These calculated values have been blurred a little, so none is exact.

For the migration energy along [0 1 0] for Cu$_{i}$ migration in monoclinic Al$_{2}$O$_{3}$ (C2/m, monoclinic, θ-phase, singly positive), the approximate r²SCAN value is 0.17 eV.
The approximate HSE06 + SOC number for the E$_{seg}$ (bulk → site) of interstitial As in the amorphous film of an a-Ti$_{0.50}$(Si,Ge)0.50/Si$_{0.5}$Ge$_{0.5}$ contact (site 1, 1 Ti, 3 Ge and 4 Si neighbors, sample 14) is 1.6 eV.
At the approximate r²SCAN (VASP, relaxed, spin orbit: False) level, the E$_{seg}$ (bulk → site) for In for Ge in plane 3 (site 4, with 3 Ge and 1 Si as neighbours) at a contact of amorphous Ti0.33(Si,Ge)0.67 on Si0.5Ge0.5, sample 3 is about -0.76 eV.
If approximate r²SCAN (Ansatz, on VASP's structure) is used for P for Si in plane 1 (site 1, with 2 Ti, 1 Ge and 3 Si as neighbours) at a contact of amorphous Ti0.50(Si,Ge)0.50 on Si0.5Ge0.5, sample 4, the resulting E$_{seg}$ (bulk → site) is about -0.9 eV.
Note that the approximate r²SCAN association energy (positive = bound) for (Al$_{Ga}$-Mn$_{Ga}$)$^{•}$ formed from Al$_{Ga}^{×}$ + Mn$_{Ga}^{•}$ for a pair made of a manganese-for-gallium substitution and an aluminum-for-gallium substitution in wurtzite GaN (P6$_{3}$mc, hexagonal) is -0.2 eV.
Method: approximate r²SCAN+rVV10; property: work of separation W$_{sep}$; structure: Cu3Au-type NbIr$_{3}$(100) on tetragonal Cu$_{2}$CdSnS$_{4}$(001) (remark: this method failed a lab check: work of separation); value: 2.38 J m⁻².
The entry for Si on B's site next to a vacancy of N in h-BN (P63/mmc) (remark: Si_B–v_N(0) has rearranged away from the named sites) records the approximate HSE (+/0) CTL above the VBM as about 1.8 eV.
If you need the work of separation W$_{sep}$ for orthorhombic Al$_{4}$CO$_{4}$(010) on cubic CrN(100), approximate r²SCAN+rVV10 gives about 0.9 J m⁻².
Our approximate r²SCAN estimate of the (+/0) CTL above the VBM for an yttrium-for-aluminum substitution in w-AlN is about -0.27 eV.
For the ΔE$_{m}$ for 3D migration for Au$_{i}$ migration in cubic BN (F$\bar{4}$3m, cubic, zinc-blende, singly negative), the approximate HSE value is about 5.63 eV.
Approximate HSE | As$_{i}$ migration in cubic In$_{2}$O$_{3}$ (Ia$\bar{3}$, cubic, bixbyite, net charge +5) (remark: r2SCAN's barrier changed by -0.31 eV from the smaller supercell to the larger, so it may not be converged in the cell's size; In r2SCAN a form with the displaced host atom further from the guest, or the host further rearranged, lies up to 0.2 eV below the lowest compact form) | ΔE$_{m}$ for 3D migration | about 1.47 eV
Approximate r²SCAN with HSE06 band edges | crystalline HfTaC$_{2}$ in contact with HfSiO$_{4}$ (remark: a learned potential made the glass; doubtful) | E$_{F}$ − E$_{v}$ at the interface | about 4.1 eV
Turning to C$_{i}$ migration in hexagonal BN (P6$_{3}$/mmc, hexagonal, hexagonal, doubly negative), the approximate HSE migration energy for two-dimensional diffusion in the (0 0 1) plane amounts to 1.32 eV.
We consider a pair made of a substitutional bismuth dopant and a substitutional gold dopant in diamond cubic Si (Fd$\bar{3}$m, cubic), for which the approximate HSE association energy (positive = bound) for neutral defects is about 1.01 eV.
